Predictions of a model fitted to DFT for known or invented materials (not calculations):

Q: What does ML-r²SCAN+rVV10 give for Cu (001) deposited on RuO2 (110) (remark: this method failed a lab check)?
A: The interface separation energy is 2.15 J m⁻².

Q: What does ML-r²SCAN+rVV10 give for TiN (001) deposited on B-terminated ScB2 (0001) (remark: this method failed a lab check)?
A: The interface separation energy is 3.28 J m⁻².

Task: estimate the ML-r²SCAN+rVV10 result for Al (001) deposited on Mo-terminated Mo2B (001) (remark: this method failed a lab check).
Answer: interface separation energy 4.18 J m⁻²

Task: estimate the ML-r²SCAN+rVV10 result for Cd(0001) on AlF3(01−12) (rhombohedral trifluoride structure) (remark: this method failed a lab check).
Answer: interface separation energy 0.27 J m⁻²

Task: estimate the ML-r²SCAN+rVV10 result for NiAl(110) on Ti2N(101) (anti-rutile structure) (remark: this method failed a lab check).
Answer: interface separation energy 2.79 J m⁻²

Q: What does ML-r²SCAN+rVV10 give for TiN(001) on YAlO3(010) (orthorhombic perovskite structure) (remark: this method failed a lab check)?
A: The interface separation energy is 1.94 J m⁻².

Q: What does ML-r²SCAN+rVV10 give for Mg (0001) deposited on rutile-structured TiO2 (100) (remark: this method failed a lab check)?
A: The interface separation energy is 1.27 J m⁻².

Q: What does ML-r²SCAN+rVV10 give for Bi (0001) deposited on NiSi (210) (remark: this method failed a lab check)?
A: The interface separation energy is 1.06 J m⁻².

Q: What does ML-r²SCAN+rVV10 give for Pt (111) deposited on MgSiN2 (010) (remark: this method failed a lab check)?
A: The interface separation energy is 2.20 J m⁻².

Q: What does ML-r²SCAN+rVV10 give for Ga (010) deposited on bixbyite-structured In2O3 (110) (remark: this method failed a lab check)?
A: The interface separation energy is 1.55 J m⁻².

Q: What does ML-r²SCAN+rVV10 give for Bi (0001) deposited on Sr-terminated SrZrO3 (101) (remark: this method failed a lab check)?
A: The interface separation energy is 0.37 J m⁻².

Q: What does ML-r²SCAN+rVV10 give for CoAl (110) deposited on HfGeO4 (112) (remark: this method failed a lab check)?
A: The interface separation energy is 2.00 J m⁻².

Q: What does ML-r²SCAN+rVV10 give for Ag (111) deposited on α-cristobalite-structured SiO2 (101) (remark: this method failed a lab check)?
A: The interface separation energy is 0.30 J m⁻².

Q: What does ML-r²SCAN+rVV10 give for Nb (110) deposited on CdF2 (111) (remark: this method failed a lab check)?
A: The interface separation energy is 1.74 J m⁻².

Task: estimate the ML-r²SCAN+rVV10 result for Be (0001) deposited on Mo-terminated Mo3Si (001) (remark: this method failed a lab check).
Answer: interface separation energy 3.41 J m⁻²

Task: estimate the ML-r²SCAN+rVV10 result for Li (110) deposited on LiYF4 (101) (remark: this method failed a lab check).
Answer: interface separation energy 0.59 J m⁻²

Q: What does ML-r²SCAN+rVV10 give for RuAl (110) deposited on ZrSi (210) (remark: this method failed a lab check)?
A: The interface separation energy is 3.65 J m⁻².

Task: estimate the ML-r²SCAN+rVV10 result for Sb(0001) on YTaO4(−111) (M′-fergusonite structure) (remark: this method failed a lab check).
Answer: interface separation energy 0.33 J m⁻²

Task: estimate the ML-r²SCAN+rVV10 result for Ag (111) deposited on TiN (110) (remark: this method failed a lab check).
Answer: interface separation energy 2.02 J m⁻²

Task: estimate the ML-r²SCAN+rVV10 result for W (110) deposited on KCl (110) (remark: this method failed a lab check).
Answer: interface separation energy 0.54 J m⁻²

Task: estimate the ML-r²SCAN+rVV10 result for TiN (001) deposited on MoB2 (10−14) (remark: this method failed a lab check).
Answer: interface separation energy 2.14 J m⁻²

Q: What does ML-r²SCAN+rVV10 give for Ni (111) deposited on NiSi2 (111) (remark: this method failed a lab check)?
A: The interface separation energy is 3.68 J m⁻².

Task: estimate the ML-r²SCAN+rVV10 result for Na(110) on AlF3(10−10) (rhombohedral trifluoride structure) (remark: this method failed a lab check).
Answer: interface separation energy 0.53 J m⁻²

Task: estimate the ML-r²SCAN+rVV10 result for TiN(001) on Ti-ended CaTiO3(010) (orthorhombic perovskite structure) (remark: this method failed a lab check).
Answer: interface separation energy 1.75 J m⁻²

Q: What does ML-r²SCAN+rVV10 give for Pd (001) deposited on N-terminated Ta2N (0001) (remark: this method failed a lab check)?
A: The interface separation energy is 2.44 J m⁻².

Task: estimate the ML-r²SCAN+rVV10 result for Cr (110) deposited on β-silicon nitride-structured Si3N4 (10−10) (remark: this method failed a lab check).
Answer: interface separation energy 3.30 J m⁻²

Task: estimate the ML-r²SCAN+rVV10 result for Ba (110) deposited on Mo2N (001) (remark: this method failed a lab check).
Answer: interface separation energy 1.73 J m⁻²

Task: estimate the ML-r²SCAN+rVV10 result for CoAl (110) deposited on B-terminated TaB2 (0001) (remark: this method failed a lab check).
Answer: interface separation energy 3.70 J m⁻²

Q: What does ML-r²SCAN+rVV10 give for Zn(0001) on Sr-ended SrHfO3(010) (orthorhombic perovskite structure) (remark: this method failed a lab check)?
A: The interface separation energy is 0.83 J m⁻².

Task: estimate the ML-r²SCAN+rVV10 result for TiN (001) deposited on CaMoO4 (001) (remark: this method failed a lab check).
Answer: interface separation energy 0.91 J m⁻²

Task: estimate the ML-r²SCAN+rVV10 result for Al(001) on Ta-ended Ta2B(001) (CuAl2 structure) (remark: this method failed a lab check).
Answer: interface separation energy 4.00 J m⁻²

Task: estimate the ML-r²SCAN+rVV10 result for Ir (001) deposited on Li2SiO3 (100) (remark: this method failed a lab check).
Answer: interface separation energy 0.75 J m⁻²